GaAlSbP (space group R3m), (11-20) surface, from the bulk band edges / ML-DFT-r2SCAN / E$_{vac}$ − E$_{VBM}$ 4.8 eV
Ba4AlSe5 (space group P-1) / ML-r2SCAN+rVV10 / bulk modulus K 34 GPa